* tetragonal CrTa2B2 (P4/mbm, tetragonal), neutral Ta vacancy defect, Ta-rich conditions: ML-DFT-r2SCAN formation energy 4.79 eV
* Ge11As9S80 glass (at.%): ML-r²SCAN+D3 (remark: a learned potential made the glass) predicted gap without tail states 2.38 eV